1. ML MoS2/Ti(0001): ML-r2SCAN+rVV10 unrelaxed work of separation W_sep 2.98 J m-2